Estimates, from a fitted model

compound | ML-estimated Debye temperature [K]
HfAs$_{2}$ (hafnium diarsenide) is 347
SrCo5As3 is 338
Nb$_{0.02}$Zr$_{0.98}$S$_{2}$ is 274
SbNi$_{0.2}$Mg$_{0.8}$Pd$_{1.25}$ is 232
Na$_{0.98}$Al$_{0.98}$Si$_{1.02}$N$_{0.014}$ is 374
NaCe2WO6 [P21/c] is 371
Ce0.3Sc0.7 [R-3m] is 223
SiSnAs$_{2}$ is 244
Sb$_{2}$Co(BaS$_{3}$)$_{2}$ is 223
ErCu4Tl is 271
FIr3B4 [P63/m] is 336
Al3Te7 is 184
CaBa2Sb2 is 175
BaPdPb3 is 154
ScNbCo$_{2}$Sb$_{2}$ is 401
Ti$_{5.024}$Si$_{2.44}$Al$_{0.5253}$Co$_{0.0107}$ is 556